Values estimated by a neural network for possibly hypothetical materials (not first-principles results).

CuGeSiSe3 (Cm) by ML-DFT-r2SCAN -> vibrational contribution to the free energy at 50 K 31.0 meV atom⁻¹
Dy2PtSe4 (C2/m) by ML-DFT-r2SCAN -> vibrational contribution to the free energy at 50 K 22.6 meV atom⁻¹
Sr4Sb2O (I4mm) by ML-r2SCAN+rVV10 -> vibrational contribution to the free energy at 50 K 23.7 meV atom⁻¹
V2Mn2TaBa3O13 (P2_1) by ML-r2SCAN+U -> vibrational contribution to the free energy at 50 K 62.1 meV atom⁻¹
Ag2Te (P21/c) by ML-r2SCAN+rVV10 -> vibrational contribution to the free energy at 50 K 13.0 meV atom⁻¹
SmBiW2O9 (Pnma) by ML-DFT-r2SCAN -> vibrational contribution to the free energy at 50 K 66.5 meV atom⁻¹
NbTiSe4 (P-6m2) by ML-r2SCAN+rVV10 -> vibrational contribution to the free energy at 50 K 32.2 meV atom⁻¹
Rh7B3 (P63mc) by ML-DFT-r2SCAN -> vibrational contribution to the free energy at 50 K 46.7 meV atom⁻¹
monazite-type TbPO4 by ML-DFT-r2SCAN -> vibrational contribution to the free energy at 50 K 88.6 meV atom⁻¹
Ni3S4 (Fd-3m) by ML-DFT-r2SCAN -> vibrational contribution to the free energy at 50 K 47.5 meV atom⁻¹
ThCeSi2Se2 (Pc) by ML-DFT-r2SCAN -> vibrational contribution to the free energy at 50 K 30.4 meV atom⁻¹
ScAs (F-43m) by ML-DFT-r2SCAN -> vibrational contribution to the free energy at 50 K 32.7 meV atom⁻¹
ordered SrTe0.25S0.75 (P-1) by ML-r2SCAN+rVV10 -> vibrational contribution to the free energy at 50 K 25.9 meV atom⁻¹
Na6Sr2Ca6Ga9O12F25 (P-1) by ML-DFT-r2SCAN -> vibrational contribution to the free energy at 50 K 53.7 meV atom⁻¹
BaScNF6 (C2) by ML-r2SCAN+rVV10 -> vibrational contribution to the free energy at 50 K 52.1 meV atom⁻¹
FeRb3Br5 (I4/mcm) by ML-r2SCAN+U+rVV10 -> vibrational contribution to the free energy at 50 K 13.7 meV atom⁻¹
Tl2Ag4O5 (Pnna) by ML-DFT-r2SCAN -> vibrational contribution to the free energy at 50 K 38.6 meV atom⁻¹
Al2Zn3O6 (R3) by ML-DFT-r2SCAN -> vibrational contribution to the free energy at 50 K 74.8 meV atom⁻¹
Fe2PbI8 (C2/m) by ML-r2SCAN+rVV10 -> vibrational contribution to the free energy at 50 K 13.3 meV atom⁻¹
Mo2Bi (I4/mmm) by ML-DFT-r2SCAN -> vibrational contribution to the free energy at 50 K 26.3 meV atom⁻¹
PtK2S2 (Immm) by ML-DFT-r2SCAN -> vibrational contribution to the free energy at 50 K 30.6 meV atom⁻¹
VHfSi (P4/nmm) by ML-DFT-r2SCAN -> vibrational contribution to the free energy at 50 K 45.3 meV atom⁻¹
ordered Mg0.5Zn0.5O (Pna2_1) by ML-DFT-r2SCAN -> vibrational contribution to the free energy at 50 K 67.2 meV atom⁻¹
Ca3MgO4 (Cm) by ML-DFT-r2SCAN -> vibrational contribution to the free energy at 50 K 59.5 meV atom⁻¹
CrS (C2) by ML-DFT-r2SCAN -> vibrational contribution to the free energy at 50 K 41.0 meV atom⁻¹
LaAuSn (P63mc) by ML-DFT-r2SCAN -> vibrational contribution to the free energy at 50 K 15.8 meV atom⁻¹
La2B2C3 (Pnnm) by ML-DFT-r2SCAN -> vibrational contribution to the free energy at 50 K 84.7 meV atom⁻¹
Co7Al (I4/mmm) by ML-DFT-r2SCAN -> vibrational contribution to the free energy at 50 K 40.2 meV atom⁻¹
GaScSr2O5 (Imma) by ML-DFT-r2SCAN -> vibrational contribution to the free energy at 50 K 57.4 meV atom⁻¹
PbCr8Mg7Cl32 (P-1) by ML-r2SCAN+U+rVV10 -> vibrational contribution to the free energy at 50 K 32.9 meV atom⁻¹
KNaPdF6 (P312) by ML-DFT-r2SCAN -> vibrational contribution to the free energy at 50 K 49.0 meV atom⁻¹
AlF3 (R-3c) by ML-DFT-r2SCAN -> vibrational contribution to the free energy at 50 K 72.2 meV atom⁻¹